Surrogate-model predictions

With ML-HSE06, we obtain for the 1NN complex of the Mn_i defect with Sn on the Si sublattice in diamond cubic Si [Fd-3m] (remark: shallow levels aren't counted) a thermodynamic charge transition level (+1/0) from the valence band of 1.03 eV.

With ML-estimated HSE06, we obtain for Ga on Si's site next to Ti on Si's site in beta-Si3N4 (remark: shallow levels aren't counted) a 0/-1 thermodynamic level (from VBM) of 0.55 eV.

Calculations on the Hf_Ga substitutional defect adjacent to the Co interstitial in alpha-GaN with ML-predicted HSE06 (remark: shallow levels aren't counted) yield a thermodynamic +1/0 level above the valence band of 3.1 eV.

Calculations on N on Se's site next to Sn on W's site in 2H-WSe2 [P63/mmc] with surrogate HSE06 (remark: shallow levels aren't counted) yield a -1/-2 thermodynamic level (from VBM) of 0.94 eV.

Calculations on a complex of Se substituting for O and a Zr atom occupying a Hf site in polar orthorhombic HfO2 with ML-HSE06 (remark: shallow levels aren't counted) yield a +6/+4 thermodynamic level (from VBM) of 0.62 eV.

With ML-HSE06, we obtain for a Cu interstitial paired with a H atom at an interstitial site in diamond (C) (remark: shallow levels aren't counted) a 0/-1 thermodynamic level (from VBM) of 5.29 eV.

With ML-estimated HSE06, we obtain for the H interstitial adjacent to Ag at a site normally held by B in cubic BN (remark: shallow levels aren't counted) a ε(+1/0) referenced to the valence band edge of 0.54 eV.

Calculations on Sn incorporated on the Zn sublattice neighboring the vanadium interstitial in zinc-blende ZnS [F-43m, cubic] with estimated HSE06 (remark: shallow levels aren't counted) yield a transition level above valence band (+4/+3) of 0.62 eV.

Calculations on the S_O substitutional defect and the Y_In substitutional defect on neighbouring sites in bixbyite In2O3 with ML-predicted HSE06 (remark: shallow levels aren't counted) yield a ε(+6/+4) referenced to the valence band edge of 0.67 eV.

With surrogate HSE06, we obtain for Mn on Sn's site next to W on Sn's site in litharge-type SnO (remark: shallow levels aren't counted) a E(+2/+1) − E_VBM of 0.09 eV.

Calculations on C at a Mg site next to Li at a Mg site in rock-salt MgO with ML-estimated HSE06 (remark: shallow levels aren't counted) yield a ε(-1/-2) above the valence band maximum of 5.92 eV.

With estimated HSE06, we obtain for the C-on-Zr substitution immediately neighbouring an extra Be atom between lattice sites in zircon, ZrSiO4 (remark: shallow levels aren't counted) a -2/-3 ionization level above the VBM of 5.72 eV.

With ML-estimated HSE06, we obtain for a complex of I in place of one O atom and Sn on the Al site in alpha-Al2O3 [R-3c] (remark: shallow levels aren't counted) a transition level above valence band (+4/+3) of 0.01 eV.

Calculations on C in place of one Hf atom paired with substitutional La on the Hf sublattice in Hf0.5Zr0.5O2 in hafnia's polar orthorhombic form, with Hf and Zr in alternate (001) planes with ML-predicted HSE06 (remark: shallow levels aren't counted) yield a transition level above valence band (0/-1) of 1.18 eV.

With estimated HSE06, we obtain for the first-neighbour pair formed by B on the C sublattice and Sn at a site normally held by C in 3C-SiC (remark: shallow levels aren't counted) a 0/-1 charge-state transition energy above the VBM of 1.53 eV.

With ML-HSE06, we obtain for Ba occupying one Zn site and a vacancy on the Se sublattice side by side in zinc-blende ZnSe [F-43m] (remark: shallow levels aren't counted) a ε(0/-2) − E_V of 2.4 eV.

Calculations on substitutional Ag on the Si sublattice paired with Zr substituting for Si in α-quartz SiO2 with ML-HSE06 (remark: shallow levels aren't counted) yield a transition level above valence band (+1/0) of 0.67 eV.

Calculations on the first-neighbour pair formed by Nb at a site normally held by Hf and F on the O sublattice in hafnon, HfSiO4 with surrogate HSE06 (remark: shallow levels aren't counted) yield a transition level above valence band (+1/0) of 4.48 eV.

Calculations on a vacancy on the oxygen site beside substitutional tungsten on the lanthanum sublattice in hexagonal La2O3 with ML-predicted HSE06 (remark: shallow levels aren't counted) yield a transition level above valence band (-1/-2) of 4.52 eV.

Calculations on the nearest-neighbour pair of the Li_i defect and the Nb-on-Ga substitution in monoclinic Ga2O3 with ML-predicted HSE06 (remark: shallow levels aren't counted) yield a ε(+3/+2) − E_V of 2.46 eV.

Calculations on interstitial C next to interstitial Cl in rutile SnO2 with estimated HSE06 (remark: shallow levels aren't counted) yield a location of ε(+5/+3) above the valence band edge of 1.25 eV.

Calculations on the 1NN complex of interstitial Ni with the Be_Zn substitutional defect in zinc-blende ZnTe with estimated HSE06 (remark: shallow levels aren't counted) yield a transition level above valence band (+2/+1) of 0.19 eV.

Calculations on a complex of Fe in place of one Ti atom and a Hf_Ti substitution in rutile TiO2 with estimated HSE06 (remark: shallow levels aren't counted) yield a (+1/0) level measured from the valence band maximum of 0.68 eV.

With ML-predicted HSE06, we obtain for the Lu_Zr-F_i complex in monoclinic ZrO2 (remark: shallow levels aren't counted) an energy of the -1/-2 transition above the valence band top of 1.56 eV.